Approximate values: calculated results with some random noise added.

The approximate DFT-r2SCAN E_bind ((La_Ca–Y_Ca)′ from La_Ca× + Y_Ca′, energy released on pairing) for La on Ca's site next to Y on Ca's site in CaF2 (Fm-3m) (remark: the host may rearrange around La_Ca–Y_Ca(-1); the host may rearrange around Y_Ca(-1)) is about 1.4 eV.
The short answer is that the approximate DFT-HSE06 E_bind ((Ga_Sb–V_Sb)′′′ from Ga_Sb′′ + V_Sb′, energy released on pairing) for a pair made of Ga on the Sb site and a Sb vacancy in zinc-blende GaSb (F-43m) (remark: Ga_Sb–v_Sb(-3) can rearrange into a lower defect; the host may rearrange around Ga_Sb–v_Sb(-3); Ga_Sb–v_Sb can rearrange into a lower defect; v_Sb(-1) can rearrange into a lower defect; v_Sb can rearrange into a lower defect) is about -0.1 eV.
The value we adopt for the approximate PBE0 E_bind ((Ta_Hf–V_Zr)′′′ from Ta_Hf• + V_Zr′′′′, energy released on pairing) of a pair made of Hf-site Ta and a Zr vacancy in ordered Hf0.5Zr0.5O2 (Pc, an ordered alloy) (remark: Ta_Hf–v_Zr can rearrange into a lower defect; v_Zr can rearrange into a lower defect) is 0.83 eV.
As for a pair made of Hf-site Sc and Hf-site W in ordered Hf0.5Zr0.5O2 (Pc, an ordered alloy), the E_bind ((Sc_Hf–W_Hf)′′ from Sc_Hf′ + W_Hf′, energy released on pairing) with approximate PBE0 comes out at -0.29 eV.
The predicted E_bind ((Al_Zr–Ta_Hf)′′′′ from Al_Zr′ + Ta_Hf′′′, energy released on pairing) for Al on Zr's site next to Ta on Hf's site in HfZrO4 (Pc, an ordered alloy) (remark: some electrons of Al_Zr–Ta_Hf(-4) may be the host's own; some electrons of Ta_Hf(-3) may be the host's own), using approximate DFT-HSE06, is about -0.11 eV.
This section concerns a pair made of O-site F and O-site N in C-type Y2O3, whose E_bind ((F_O–N_O)× from F_O• + N_O′, energy released on pairing) in approximate DFT-r2SCAN is 0.6 eV.
For the E_bind ((C_O–Sn_Ga)••••• from C_O•••• + Sn_Ga•, energy released on pairing) for C on O's site next to Sn on Ga's site in β-Ga2O3 (C2/m) (remark: C_O–Sn_Ga(+5) may not be converged), the approximate DFT-r2SCAN value is about -0.7 eV.
For the E_bind ((C_Al–Y_Al)• from C_Al• + Y_Al×, energy released on pairing) for a pair made of Al-site C and Al-site Y in sapphire (Al2O3), the approximate DFT-HSE06 value is about 0.89 eV.
According to approximate DFT-HSE06, the E_bind ((Ge_Si–Mg_Si)′ from Ge_Si× + Mg_Si′, energy released on pairing) for a pair made of Si-site Ge and Si-site Mg in 4H-SiC (P6_3mc) equals 0.13 eV.
At the approximate PBE0 level, the E_bind ((W_In–V_In)•• from W_In••• + V_In′, energy released on pairing) for a pair made of In-site W and an In vacancy in InGaZnO4 (P2/m, an ordered alloy) (remark: W_In(+3) may not be converged) is 2.1 eV.
